In place of calculations or measurements, all entries below give a machine-learned model's estimate of what the named method would yield. Some random noise has been added.

In the surrogate r2SCAN description of the B_Ge substitutional defect at the Ru/Ge(110) interface (remark: an idealized interface), the segregation energy is -1.4 eV.
The value we adopt for the surrogate r2SCAN interface segregation energy (referenced to the dopant inside the semiconductor, negative if the best interface site attracts it) of the Hf5Ge3/Si(110) heterointerface hosting one Pd atom in an interstitial position (remark: an idealized interface) is -2.6 eV.
The surrogate r2SCAN data give the segregation energy (energy change on moving the dopant from inside the semiconductor to its most stable interface site) for In on the Si sublattice at the plane of contact between amorphous Y2O3 and Si(001) (remark: an idealized interface; a learned potential made the glass) as -0.2 eV.
The surrogate r2SCAN data give the best-site segregation energy (interface minus semiconductor interior) for the NiGe (MnP type)/Ge(001) heterointerface hosting an interstitial Mo atom (remark: an idealized interface) as -2.4 eV.
We consider S at an interstitial site at the boundary between Si(110) and a film of IrSi (remark: an idealized interface), for which the surrogate r2SCAN interfacial segregation energy (energy at the preferred interface site, taking the semiconductor interior as zero) is -1.9 eV.
The surrogate r2SCAN number for the interface segregation energy (lowest-energy interface site minus semiconductor bulk site) of a substitutional N atom where Zr2Cu (relaxed from COD 1524981) meets Si(111) (remark: an idealized interface) is -2.4 eV.
Modelling interstitial vanadium placed at the Sr (fcc)-on-Si(110) interface (remark: an idealized interface) with surrogate r2SCAN, one finds that the segregation energy per dopant atom is -1.5 eV.
Next is the VCoSi/Si(111) heterointerface hosting Al on a host lattice site (remark: an idealized interface), where surrogate r2SCAN puts the interfacial segregation energy (energy at the preferred interface site, taking the semiconductor interior as zero) at -1.2 eV.
The surrogate r2SCAN value of the interface segregation energy for TiAl2 (relaxed from COD 1528043) on Si(111) with the Te-on-Si substitution at the interface (remark: an idealized interface) is -1.8 eV.
If surrogate r2SCAN is used for one Al atom in an interstitial position at the junction of amorphous Al2Mg2O5 and Si(001) (remark: an idealized interface; a learned potential made the glass), the resulting interfacial dopant segregation energy is -2.3 eV.
With surrogate r2SCAN, the interface segregation energy (referenced to the dopant inside the semiconductor, negative if the best interface site attracts it) for the amorphous Al0.6Ti0.4O1.7/Si(001) interface with a single Na interstitial (remark: an idealized interface; a learned potential made the glass) is -3.66 eV.
System: the Ta interstitial where amorphous Sc0.9Al0.1O1.5 meets Si(001) (remark: an idealized interface; a learned potential made the glass); functional: surrogate r2SCAN; interface segregation energy: about 0.0 eV.
Turning to a substitutional Be atom at the junction of LaGe and Si(110) (remark: an idealized interface), the surrogate r2SCAN interface segregation energy (lowest-energy interface site minus semiconductor bulk site) amounts to -2.6 eV.
Surrogate r2SCAN energy of segregation (dopant at the optimal interface site minus dopant in the semiconductor) for Bi occupying one Si site at the junction of V5Si3 (relaxed from COD 1539602) and SiGe(001) (remark: an idealized interface): -1.11 eV.
Note that the surrogate r2SCAN bulk-to-interface transfer energy (dopant energy at the best interface site minus that in the semiconductor) for Mg substituting for Si at the interface that Si(111) forms with Pt2Ga3 (relaxed from COD 7221119) (remark: an idealized interface) is -3.4 eV.
In the case of a substitutional Si atom in the interfacial region of W/Ge(110) (remark: an idealized interface), the best-site segregation energy from surrogate r2SCAN is 0.2 eV.
According to surrogate r2SCAN, the best-site segregation energy for Al at an interstitial site located at the Ge(111)/LaPt5 boundary (remark: an idealized interface) equals -3.82 eV.
Going by surrogate r2SCAN, the best-site segregation energy for an extra vanadium atom between lattice sites where Sc meets Si(001) (remark: an idealized interface) should be -1.75 eV.
